Estimates, from a fitted model

For each compound: ML-estimated temperature of fusion [K]; ML-estimated θ_D [K]; ML-estimated average atomic volume [Å³]; ML-estimated heat of formation [eV/at.]
TlCl3 437 120 28.7 -0.8
CdPO3 1329 340 13.34 -2.1
CuI2 (No. 166) 650 130 31.9 -0.22
Sc2Ni 1286 310 18.94 -0.38
Mn3Bi2 1055 170 22.1 -0.03
As4Te3 708 200 26.1 -0.06
Fe0.51Mn0.49B4 (No. 14) 1985 1000 7.32 -0.25
TaSBr3 658 130 28.5 -1.0